# Output of a DFT surrogate for possibly hypothetical materials (not first-principles results)

With ML-r2SCAN+rVV10 with HSE06 band edges, we obtain for TiN(001) on B2O3(01−11) (trigonal boria structure) an electron barrier of 1.88 eV.
With ML-r2SCAN+rVV10 with HSE06 band edges, we obtain for Cr(110) on top of BaWO₄(001) an electron barrier of 1.50 eV.
Calculations on CoAl(110) on top of LaAlO₃(112̄0) with ML-r2SCAN+rVV10 with HSE06 band edges yield an electron barrier of 1.56 eV.
With ML-r2SCAN+rVV10 with HSE06 band edges, we obtain for Au(111) on top of LaAlO₃(101̄4) an electron barrier of 2.15 eV.
With ML-r2SCAN+rVV10 with HSE06 band edges, we obtain for Au(111) on top of MgAl₂O₄(001) an electron barrier of 4.01 eV.
Calculations on Cu3Au(111) on SrMoO4(112) (scheelite structure) with ML-r2SCAN+rVV10 with HSE06 band edges yield an electron barrier of 1.23 eV.
With ML-r2SCAN+rVV10 with HSE06 band edges, we obtain for Ni(111) on LiCl(001) (rock salt structure) an electron barrier of 3.82 eV.
Calculations on Zn(0001) on top of Ti-ended PbTiO₃(100) with ML-r2SCAN+rVV10 with HSE06 band edges yield an electron barrier of 0.76 eV.
Calculations on Ru(0001) on top of Sb₂O₃(100) with ML-r2SCAN+rVV10 with HSE06 band edges yield an electron barrier of 1.24 eV.
With ML-r2SCAN+rVV10 with HSE06 band edges, we obtain for Os(0001) on top of La₂O₃(0001) an electron barrier of 2.53 eV.
Calculations on Os(0001) on Sr-ended SrZrO3(101) (orthorhombic perovskite structure) with ML-r2SCAN+rVV10 with HSE06 band edges yield an electron barrier of 2.15 eV.
With ML-r2SCAN+rVV10 with HSE06 band edges, we obtain for Fe(110) on top of BiOCl(001) an electron barrier of -0.15 eV.
With ML-r2SCAN+rVV10 with HSE06 band edges, we obtain for Mo(110) on top of Y₂Si₂O₇(111) an electron barrier of 2.01 eV.
With ML-r2SCAN+rVV10 with HSE06 band edges, we obtain for Cu(001) on top of β-gallia-type Ga₂O₃(100) an electron barrier of 0.43 eV.
With ML-r2SCAN+rVV10 with HSE06 band edges, we obtain for Fe(110) on top of ZrO2-ended BaZrO₃(001) an electron barrier of 1.34 eV.
Calculations on Tl(0001) on GeO2(101) (rutile structure) with ML-r2SCAN+rVV10 with HSE06 band edges yield an electron barrier of 0.52 eV.
With ML-r2SCAN+rVV10 with HSE06 band edges, we obtain for Cu(111) on top of tetragonal zirconia-type ZrO₂(101) an electron barrier of 1.67 eV.
Calculations on Pb(001) on top of Al-ended LiAlO₂(101) with ML-r2SCAN+rVV10 with HSE06 band edges yield an electron barrier of 2.97 eV.
With ML-r2SCAN+rVV10 with HSE06 band edges, we obtain for Cd(0001) on top of AlF₃(101̄0) an electron barrier of 1.62 eV.
Calculations on Os(0001) on top of Hf-ended SrHfO₃(010) with ML-r2SCAN+rVV10 with HSE06 band edges yield an electron barrier of 2.73 eV.
With ML-r2SCAN+rVV10 with HSE06 band edges, we obtain for Ir(001) on Ta2O5(100) (B-type pentoxide structure) an electron barrier of 1.53 eV.
With ML-r2SCAN+rVV10 with HSE06 band edges, we obtain for Sn(100) on top of Sr-ended SrHfO₃(010) an electron barrier of 2.17 eV.
Calculations on Co(0001) on Sn-ended SrSnO3(010) (orthorhombic perovskite structure) with ML-r2SCAN+rVV10 with HSE06 band edges yield an electron barrier of 0.91 eV.
With ML-r2SCAN+rVV10 with HSE06 band edges, we obtain for Ru(0001) on top of Sr₂TiO₄(001) an electron barrier of 0.83 eV.